Properties predicted by machine learning for possibly hypothetical materials.

We ran ML-hybrid DFT (HSE06) on the (100) surface of SO2 (space group C2) (from the bulk band edges) and found that its ionization potential (IP) is 8.4 eV.
When the C20H12Cd3P14F6 (110) surface (space group P-1, triclinic) (from the bulk band edges) is calculated with ML-r2SCAN+rVV10, the ionization potential (IP) is 5.7 eV.